# A fitted model's guesses for known or invented materials (not first-principles results)

When Sr4Lu4Ta2O15 (No. 2) is calculated with ML-r2SCAN, the mean κ_lat at 300 K with no phonon–isotope scattering (r2SCAN phonon BTE) is 3.1 W m-1 K-1.
We ran ML-r2SCAN on MnNi3Ga2 (P4/mmm) and found that its electron-phonon resistivity at 300 K is 14 micro-ohm cm.
We ran ML-r²SCAN+rVV10 with HSE06 band edges on a strontium-site vacancy (VSr) in SrLaAsSe (No. 160) (in the growth environment that most promotes this defect) (remark: further charges may be stable) and found that its defect formation energy with E_F halfway between the VBM and CBM is 2.5 eV.
When selenium on the scandium site (SeSc) in Y3ScSe6 (No. 148) is calculated with ML-r²SCAN with HSE06 band edges (remark: further charges may be stable), the (+/0) defect level above the top of the valence band is 0.8 eV.